Estimates, from a fitted model

# ML-estimated Debye temperature θ_D [K]; ML-estimated volume per atom [Å³]; ML-estimated thermal conductivity [W/(m K)]; ML-estimated shear modulus [GPa]; ML-estimated enthalpy of formation from the elements [eV per atom]
K4LuH4: 219, 26, 10.6, 8.4, -0.27
SmPtO: 270, 16.6, 10.8, 56, -2.3
PHfSn: 310, 19.9, 20.1, 65, -0.9
NaLi2Sb0.4As0.6: 364, 19.4, 2.37, 25.3, -0.69
ScTi2Sb: 318, 19.8, 13.1, 43.7, -0.64
Sr3Zr2Ti3N2: 296, 22, 4.35, 37.6, -0.65
Mn2ScGa8: 366, 16.1, 19.3, 59, -0.30
NiGeZn [Pnma]: 351, 13.9, 35.0, 49.0, -0.26